- Ca2Ge2Si in C2/m: ML-HSE06 predicted VBM–CBM gap 0.00 eV
- ZrMoN in P4/nmm, (001) surface: ML-r2SCAN r²SCAN adsorption energy of S -0.65 eV
- Mn3VSb3O14 in P1: ML-r²SCAN+U conduction-band effective mass 2.70 m₀
- MgCoGe2O6 in C2/c, monoclinic: ML-r²SCAN+U and HSE06 ε_∞ 3.38
- Ag2CdSiSe4 in I-4: ML-HSE06 predicted VBM–CBM gap 1.69 eV
- melt-quenched amorphous Ca15Co78Ti7: ML-r2SCAN (remark: a learned potential made the glass) mass density ρ_m 6.49 g/cc
- AuGa/Ge(001) metal-semiconductor junction: ML-r²SCAN with HSE06 band edges (remark: this method failed a lab check) n-type barrier height 0.67 eV
- Rb2Al2O(PO4)2 in P-1: ML-r2SCAN effective mass of holes 11.1 m₀
- Rb2MgSc2Te5 (51-2) surface in C2/m, monoclinic: ML-r²SCAN+rVV10 ionization potential 4.55 eV
- crystalline PtW/amorphous HfSiO4 stack: ML-r2SCAN (remark: a learned potential made the glass; this method failed a lab check) WF_eff 4.85 eV
- K2SnBr5F in I4mm, tetragonal: ML-r²SCAN+rVV10 conduction-band effective mass 0.43 m₀
- Mg8Zn10Ga4FeCo3 in P3m1: ML-HSE06 predicted VBM–CBM gap 0.00 eV